In contrast, Pb0.98Ge0.02Se has an ML-estimated electron work function of 4.7 eV.